Approximate values from a learned model for possibly hypothetical materials (not simulated directly).

In₅SnSb₃Te (P1, no. 1), interstitial O atom / an ML model of the study of a defect (r2SCAN+rVV10, against HSE06's band edges) (remark: further charges may be stable) / defect's formation energy in mid-gap, under the growth that favours it 1.59 eV
Mg₂BrCl₃ (R3̄m, no. 166), O replacing Cl, under the most favorable growth conditions for the defect / ML-r2SCAN+rVV10 with HSE06 band edges (remark: further charges may be stable) / formation energy with Fermi level in mid gap 1.50 eV
Sr₃Al₂As₄ (C2/c, no. 15), Sn replacing Al, under the most favorable growth conditions for the defect / ML-r2SCAN+rVV10 with HSE06 band edges (remark: further charges may be stable) / formation energy with Fermi level in mid gap 0.74 eV
Mg₂GaSbN₄ (Pmn2₁, no. 31), Pt replacing Ga / an ML model of the study of a defect (r2SCAN, against HSE06's band edges) (remark: further charges may be stable) / defect's formation energy in mid-gap, under the growth that favours it 5.55 eV
platinum diselenide (R3̄m, no. 166), Cr replacing Pt, under the most favorable growth conditions for the defect / ML-r2SCAN+rVV10 with HSE06 band edges (remark: further charges may be stable) / formation energy with Fermi level in mid gap 0.31 eV
Li3AsO4 (C2/c), As on Li's site, in the growth that favours it most / ML-r2SCAN with HSE06 band edges (remark: further charges may be stable) / formation energy with Fermi level in mid gap 2.60 eV
K2SiS4 (P212121), Mn on Si's site / an ML model of the study of a defect (r2SCAN+rVV10, against HSE06's band edges) (remark: further charges may be stable) / defect's formation energy in mid-gap, under the growth that favours it 0.60 eV
Sr2Ge2Se5 (P21/c), interstitial H, in the growth that favours it most / ML-r2SCAN+rVV10 with HSE06 band edges (remark: further charges may be stable) / formation energy with Fermi level in mid gap 1.36 eV